Output of a DFT surrogate for materials that may not exist (not simulated directly)

Within ML-r2SCAN+rVV10, Cs₂KBr₃ in No. 164 is found to have an electron mass (in the ab plane) of 0.39 m_e.
AcOI in P4/nmm was studied in ML-r2SCAN meta-GGA, where its electron mass (in the ab plane) equals 0.42 m_e.
ZnIn2SnAs4 in P3112 was studied in ML-r2SCAN+rVV10, where its electron mass (in the ab plane) equals 0.037 m_e.
AcScSe₃ in No. 146 was studied in ML-r2SCAN+rVV10, where its electron mass (in the ab plane) equals 1.46 m_e.